These calculated values have been blurred a little, so none is exact

compound	space group	case	method	remark	result
bulk hexagonal BN	-	N substituting for B next to one Si atom in place of a host B atom	approximate HSE06	the host may rearrange around N_B–Si_B(0); the host may rearrange around N_B–Si_B(-1)	0/-1 transition level relative to the CBM (downward) 1.42 eV
polar orthorhombic HfO2	Pca21	nearest-neighbour configuration of F at a site normally held by O and a vacancy on the O sublattice	approximate HSE06	-	CBM-referenced depth of ε(+1/0) 0.76 eV
α-Al2O3	-	Hf_Al-N_O pair	approximate HSE06	Hf_Al–N_O(+4) may not be converged	charge transition level (+4/+2) below the conduction band minimum 7.55 eV
wurtzite AlN	P63mc	O on N's site next to Y on Al's site	approximate HSE06	-	charge transition level (+1/-1) below the conduction band minimum 0.43 eV
HfZrO4	Pc	F_O-Ta_Hf pair, an ordered alloy	approximate HSE06	F_O–Ta_Hf(-6) may not be converged; some electrons of F_O–Ta_Hf(-6) may be the host's own	charge transition level (-2/-6) below the conduction band minimum 0.02 eV